| Crystal | Method | Remark | Result |
|---|---|---|---|
| PbHfO3/KNbO3, coherently strained to (001)-oriented BaSnO3 | an ML model of a dielectric-dependent hybrid + spin-orbit coupling | this method failed a lab check | conduction band offset ΔEc (positive if lower in PbHfO3) -1.19 eV |
| β-Al0.75In0.5Ga0.75O3/β-Al1.25In0.5Ga0.25O3 on β-AlIn0.25Ga0.75O3(−201) | an ML model of a dielectric-dependent hybrid + spin-orbit coupling | this method failed a lab check | conduction band offset ΔEc (positive if lower in β-Al0.75In0.5Ga0.75O3) 0.44 eV |
| β-Al0.5In0.25Ga1.25O3/β-(Al0.25Ga0.75)2O3, coherently strained to (010)-oriented β-Al0.25In0.25Ga1.5O3 | an ML model of a dielectric-dependent hybrid + spin-orbit coupling | this method failed a lab check | conduction band offset ΔEc (positive if lower in β-Al0.5In0.25Ga1.25O3) 0.22 eV |
| CaZrO3/NaSbO3, coherently strained to (001)-oriented NdScO3 | an ML model of a dielectric-dependent hybrid + spin-orbit coupling | this method failed a lab check | conduction band offset ΔEc (positive if lower in CaZrO3) -3.50 eV |
| β-(In0.125Ga0.875)2O3/β-(Al0.75Ga0.25)2O3, coherently strained to (001)-oriented β-Al0.75In0.5Ga0.75O3 | an ML model of a dielectric-dependent hybrid + spin-orbit coupling | this method failed a lab check | conduction band offset ΔEc (positive if lower in β-In0.25Ga1.75O3) 1.32 eV |
| β-(Al0.75Ga0.25)2O3/β-Al0.25In0.25Ga1.5O3, coherently strained to (−201)-oriented β-Al0.25Ga1.75O3 | an ML model of a dielectric-dependent hybrid + spin-orbit coupling | this method failed a lab check | conduction band offset ΔEc (positive if lower in β-Al1.5Ga0.5O3) -1.14 eV |
| KTaO3/Ca0.5Pb0.5ZrO3, coherently strained to (001)-oriented YInO3 | an ML model of a dielectric-dependent hybrid + spin-orbit coupling | this method failed a lab check | conduction band offset ΔEc (positive if lower in KTaO3) 1.66 eV |
| PbHfO3/Ba0.5Pb0.5SnO3, coherently strained to (001)-oriented PrScO3 | an ML model of a dielectric-dependent hybrid + spin-orbit coupling | this method failed a lab check | conduction band offset ΔEc (positive if lower in PbHfO3) -1.05 eV |
| Sr0.5Pb0.5Hf0.75Ge0.25O3/CaZrO3 on KNb0.5Sb0.5O3(001) | an ML model of a dielectric-dependent hybrid + spin-orbit coupling | this method failed a lab check | conduction band offset ΔEc (positive if lower in Sr0.5Pb0.5Hf0.75Ge0.25O3) 0.82 eV |
| β-(Al0.375Ga0.625)2O3/β-AlGaO3, coherently strained to (001)-oriented β-Al0.75In0.25GaO3 | an ML model of a dielectric-dependent hybrid + spin-orbit coupling | this method failed a lab check | conduction band offset ΔEc (positive if lower in β-Al0.75Ga1.25O3) 0.27 eV |
| β-Al0.75In0.25GaO3/β-Al1.5Ga0.5O3 on β-Al0.5In0.25Ga1.25O3(010) | an ML model of a dielectric-dependent hybrid + spin-orbit coupling | this method failed a lab check | conduction band offset ΔEc (positive if lower in β-Al0.75In0.25GaO3) 0.92 eV |
| Ba0.5Pb0.5Hf0.25Ti0.75O3/KTaO3, coherently strained to (001)-oriented Sr0.5Ca0.5ZrO3 | an ML model of a dielectric-dependent hybrid + spin-orbit coupling | this method failed a lab check | conduction band offset ΔEc (positive if lower in Ba0.5Pb0.5Hf0.25Ti0.75O3) 0.29 eV |
| Ca0.5Pb0.5SnO3/Ba0.5Sr0.5Sn0.5Ti0.5O3 on La0.5Y0.5Al0.25Sc0.75O3(001) | an ML model of a dielectric-dependent hybrid + spin-orbit coupling | this method failed a lab check | conduction band offset ΔEc (positive if lower in Ca0.5Pb0.5SnO3) 0.68 eV |
| BiScO3/La0.5Bi0.5LuO3, coherently strained to (001)-oriented SrSn0.5Ti0.5O3 | an ML model of a dielectric-dependent hybrid + spin-orbit coupling | this method failed a lab check | conduction band offset ΔEc (positive if lower in BiScO3) 0.54 eV |
| BaSnO3/Ba0.5Sr0.5HfO3 on KTaO3(001) | an ML model of a dielectric-dependent hybrid + spin-orbit coupling | this method failed a lab check | conduction band offset ΔEc (positive if lower in BaSnO3) 2.57 eV |
| SrZr0.25Sn0.75O3/K0.5Na0.5SbO3, coherently strained to (001)-oriented BaHf0.75Sn0.25O3 | an ML model of a dielectric-dependent hybrid + spin-orbit coupling | this method failed a lab check | conduction band offset ΔEc (positive if lower in SrZr0.25Sn0.75O3) -3.13 eV |
| Ca0.5Pb0.5HfO3/KTaO3, coherently strained to (001)-oriented SrZr0.25Hf0.75O3 | an ML model of a dielectric-dependent hybrid + spin-orbit coupling | this method failed a lab check | conduction band offset ΔEc (positive if lower in Ca0.5Pb0.5HfO3) -1.68 eV |
| K0.5Na0.5Ta0.25Nb0.75O3/PbTiO3, coherently strained to (001)-oriented SrTiO3 | an ML model of a dielectric-dependent hybrid + spin-orbit coupling | this method failed a lab check | conduction band offset ΔEc (positive if lower in K0.5Na0.5Ta0.25Nb0.75O3) 0.34 eV |
| BaHf0.25Ti0.75O3/NaNbO3, coherently strained to (001)-oriented SrSnO3 | an ML model of a dielectric-dependent hybrid + spin-orbit coupling | this method failed a lab check | conduction band offset ΔEc (positive if lower in BaHf0.25Ti0.75O3) -0.25 eV |
| Sr0.5Pb0.5HfO3/YLuO3, coherently strained to (001)-oriented PrScO3 | an ML model of a dielectric-dependent hybrid + spin-orbit coupling | this method failed a lab check | conduction band offset ΔEc (positive if lower in Sr0.5Pb0.5HfO3) 2.08 eV |
| Na0.5Ag0.5NbO3/SrZr0.25Ti0.75O3, coherently strained to (001)-oriented BaSnO3 | an ML model of a dielectric-dependent hybrid + spin-orbit coupling | this method failed a lab check | conduction band offset ΔEc (positive if lower in Na0.5Ag0.5NbO3) 0.50 eV |
| KSbO3/AgNbO3, coherently strained to (001)-oriented SrTiO3 | an ML model of a dielectric-dependent hybrid + spin-orbit coupling | this method failed a lab check | conduction band offset ΔEc (positive if lower in KSbO3) 1.93 eV |
| β-(Al0.125Ga0.875)2O3/β-Ga2O3, coherently strained to (010)-oriented β-Al1.5In0.5O3 | an ML model of a dielectric-dependent hybrid + spin-orbit coupling | this method failed a lab check | conduction band offset ΔEc (positive if lower in β-Al0.25Ga1.75O3) -0.25 eV |
| β-(In0.125Ga0.875)2O3/β-(Al0.625Ga0.375)2O3, coherently strained to (−201)-oriented β-Al1.5Ga0.5O3 | an ML model of a dielectric-dependent hybrid + spin-orbit coupling | this method failed a lab check | conduction band offset ΔEc (positive if lower in β-In0.25Ga1.75O3) 1.28 eV |